Estimated by a model fitted to DFT

- α-Al2O3, P on O's site next to interstitial Co: surrogate HSE06 energy released by the reaction P_O(0) + Co_i(+1) → P_O–Co_i(+1) 1.67 eV
- monoclinic ZrO2, complex of W substituting for Zr and a Mn_i interstitial: surrogate HSE06 binding energy (positive if they attract) (W_Zr(+2) + Mn_i(+4) → W_Zr–Mn_i(+6)) -1.24 eV
- monoclinic HfO2, K substituting for Hf beside Ca substituting for Hf: ML-estimated HSE06 binding energy (positive if they attract) (between neutral defects) 1.53 eV
- wurtzite AlN (P63mc), substitutional I on the N site and Ge on the Al sublattice side by side: surrogate HSE06 neutral complex dissociation energy 1.92 eV